Neural-network predictions:

| Crystal | Symmetry | Method | α at 589 nm (direct transitions only) [per μm] |
|---|---|---|---|
| monoclinic Cs3La2AcSe6 | C2/m, #12 | ML-r2SCAN+rVV10 shifted to the HSE06 gap | 0 |
| monoclinic KRbWSe2O8 | P21/c, #14 | ML-r2SCAN shifted to the HSE06 gap | 0 |
| Bi2ZnVO6 | Pm | ML-r2SCAN shifted to the HSE06 gap | 0 |
| tetragonal Na2Cd(NH3)2(NH2)4 | I4/m, #87 | ML-r2SCAN+rVV10 shifted to the HSE06 gap | 0 |
| triclinic C12H8AgF6N6P | P-1, #2 | ML-r2SCAN+rVV10 shifted to the HSE06 gap | 0 |
| triclinic Gd3Y3Tl6Se13S2 | P-1, #2 | ML-r2SCAN+rVV10 shifted to the HSE06 gap | 6 |
| K7SrAl8Se6NO9 | C2/c | ML-r2SCAN shifted to the HSE06 gap | 0 |
| monoclinic CsRbKCl3 | P21/m, #11 | ML-r2SCAN+rVV10 shifted to the HSE06 gap | 0 |
| tetragonal CdMnBi4Se8 | P-4, #81 | ML-r2SCAN+rVV10 shifted to the HSE06 gap | 7 |
| triclinic Fr4Cs2Sr3Br9Cl3 | P1, #1 | ML-r2SCAN+rVV10 shifted to the HSE06 gap | 0 |
| monoclinic Cs2Cu2NpSe4 | P21, #4 | ML-r2SCAN+rVV10 shifted to the HSE06 gap | 9 |
| hexagonal C6H5AsN2S2 | P63/mcm, #193 | ML-r2SCAN+rVV10 shifted to the HSE06 gap | 0 |
| tetragonal RbZnPaS4 | I4mm, #107 | ML-r2SCAN+rVV10 shifted to the HSE06 gap | 0 |
| triclinic Ca3Co2Hg6AuO15 | P-1, #2 | ML-r2SCAN+U shifted to the HSE06 gap | 1 |
| monoclinic Ra2BiAmO6 | C2/m, #12 | ML-r2SCAN shifted to the HSE06 gap | 4 |
| GaTi2SbO8 | P21 | ML-r2SCAN shifted to the HSE06 gap + spin-orbit coupling | 0 |
| C36H38Br4O2 | C2 | ML-r2SCAN+rVV10 shifted to the HSE06 gap | 0 |
| Cs3Sb2Cl9 | P321 | ML-r2SCAN+rVV10 shifted to the HSE06 gap | 0 |
| orthorhombic Sr2CdSbP | Cmc21, #36 | ML-r2SCAN shifted to the HSE06 gap + spin-orbit coupling | 8 |
| monoclinic FrKZnBr4 | P21/m, #11 | ML-r2SCAN+rVV10 shifted to the HSE06 gap | 0 |
| orthorhombic Rb4BaV2S8 | Ibam, #72 | ML-r2SCAN+rVV10 shifted to the HSE06 gap | 0 |
| HgGaAlTe2S2 | C2 | ML-r2SCAN+rVV10 shifted to the HSE06 gap | 1 |
| triclinic K2MgSiSe3S | P-1, #2 | ML-r2SCAN+rVV10 shifted to the HSE06 gap | 0 |
| monoclinic Cs2Al2TeAs2Se6 | C2/m, #12 | ML-r2SCAN+rVV10 shifted to the HSE06 gap | 0 |